Machine-learning estimates, not calculations

CsF(100) on Ba4As2O(001) | estimated r2SCAN+rVV10 | separation work 0.5 J/m^2
C2/m Zn2V2O7(110) on Pnma CaH2(001) | estimated r2SCAN+rVV10 | separation work 0.9 J/m^2